These calculated values have been blurred a little, so none is exact

Formula	Case	Method	Result
Hf0.5Zr0.5O2 in hafnia's polar orthorhombic form, with Hf and Zr in alternate (001) planes	F on O's site next to Y on Zr's site	approximate HSE06	stabilization energy of the pair in F_O(-1) + Y_Zr(-1) → F_O–Y_Zr(-2) -0.27 eV
polar orthorhombic HfO2	Ta on Hf's site next to interstitial H	approximate HSE06	binding energy (positive if they attract) (Ta_Hf(+1) + H_i(-1) → Ta_Hf–H_i(0)) 0.55 eV
4H-SiC	As on Si's site next to N on C's site	approximate HSE06	pair binding energy for a Fermi level at the valence band's top -1.24 eV